Approximate values from a learned model for real and hypothetical materials

ML-r²SCAN+rVV10 run on Gd3SbO4Br6 [P6_3/m, no. 176] finished: formation energy per atom = -2.43 eV per atom